Surrogate-model predictions

ML-predicted HSE06 predicts that the Al_Zr-Be_Hf complex in HfZrO4 (Pc) (an ordered alloy) (remark: shallow levels aren't counted) has a E(-1/-3) − E_VBM of 1.74 eV.

ML-predicted r2SCAN gives the +1 state of substitutional Ni on the C sublattice diffusing with a C vacancy in 3C-SiC an energy barrier for diffusion (excluding formation) of 5.46 eV.

ML-HSE06 gives the N_F-H_i complex in alpha-CaF2 (remark: shallow levels aren't counted) a transition level above valence band (+2/+1) of 1.92 eV.

estimated HSE06 gives As on Si's site next to Fe on Si's site in low quartz (SiO2) (remark: shallow levels aren't counted) an energy of the +1/0 transition below the conduction band bottom of 6.66 eV.